Neither calculated nor measured, every value below is a machine-learned model's estimate of what the named method would find. Some random noise has been added.

For Pd (fcc) on Si(001) with the Al_i defect at the interface (remark: an idealized interface), the estimated r2SCAN bulk-to-interface segregation energy is -3.6 eV.
Within the estimated r2SCAN approximation, the bulk-to-interface transfer energy (dopant energy at the best interface site minus that in the semiconductor) for the Zr2Si/Ge(111) interface with one Zn atom in place of a host Ge atom (remark: an idealized interface) takes the value -1.2 eV.
The predicted interfacial segregation energy for S at a site normally held by Ge at the buried interface of Ca2In-covered Ge(110) (remark: an idealized interface), using estimated r2SCAN, is -4.06 eV.
Evaluating the bulk-to-interface segregation energy for the W interstitial at the buried interface of SrSi-covered Si(110) (remark: an idealized interface) with estimated r2SCAN gives -1.0 eV.
When an extra Mn atom between lattice sites where HfZn2 (relaxed from COD 7221109) meets Si(001) (remark: an idealized interface) is treated with estimated r2SCAN, the interface segregation energy is -2.01 eV.
The estimated r2SCAN data give the segregation energy (minimum dopant energy over interface sites minus its energy within the semiconductor) for the O_i defect at the buried interface of NiSi2-covered Si(110) (remark: an idealized interface) as about 0.2 eV.
As for the Sn/Si(110) interface with the Cl interstitial (remark: an idealized interface), the interfacial segregation energy with estimated r2SCAN comes out at -3.3 eV.
The estimated r2SCAN interfacial segregation energy for the Rh2Ge/Si(001) interface with Cl at an interstitial site (remark: an idealized interface) is -3.52 eV.
In this work, the segregation energy (negative when the best interface site is more stable than a site inside the semiconductor) for the Yb/Si(111) heterointerface hosting the Cl interstitial (remark: an idealized interface) at the estimated r2SCAN level is -4.1 eV.
Using estimated r2SCAN, we find that the bulk-to-interface segregation energy for the Ni_i defect at the buried interface of Pt2Sn3-covered Si(001) (remark: an idealized interface) is about -1.0 eV.
